Q: What does ML-hybrid DFT (HSE06) give for monoclinic Y2V2Ge (C2/c)?
A: The predicted band-gap energy is 0.00 eV.

Q: What does ML-hybrid DFT (HSE06) give for monoclinic KLiAgF6 (C2)?
A: The predicted band-gap energy is 2.31 eV.

Task: estimate the ML-hybrid DFT (HSE06) result for monoclinic NaSbSeS (Cc).
Answer: predicted band-gap energy 1.45 eV

Task: estimate the ML-DD-r2SCANH with spin-orbit coupling result for trigonal NaIrS2 (P-3m1).
Answer: predicted band-gap energy 2.14 eV

Q: What does ML-hybrid DFT (HSE06) give for GaPbO(BO3) (Pnma)?
A: The predicted band-gap energy is 4.44 eV.

Task: estimate the ML-DD-r2SCANH with spin-orbit coupling result for triclinic Mn11CuMo6O24 (P1).
Answer: predicted band-gap energy 1.73 eV

Q: What does ML-hybrid DFT (HSE06) give for monoclinic MgTiN2 (P2/c)?
A: The predicted band-gap energy is 1.40 eV.

Q: What does ML-hybrid DFT (HSE06) give for FrCsFe2S4 (C2)?
A: The predicted band-gap energy is 2.52 eV.

Task: estimate the ML-DD-r2SCANH with spin-orbit coupling result for hexagonal In3FeO6 (P-6m2).
Answer: predicted band-gap energy 3.18 eV

Q: What does ML-hybrid DFT (HSE06) give for Ru2Al (Pnma)?
A: The predicted band-gap energy is 0.00 eV.

Task: estimate the ML-hybrid DFT (HSE06) result for triclinic IrS6F2 (P-1).
Answer: predicted band-gap energy 2.01 eV

Q: What does ML-hybrid DFT (HSE06) give for tetragonal TiCrNi2SbTe6 (P4/nmm)?
A: The predicted band-gap energy is 0.00 eV.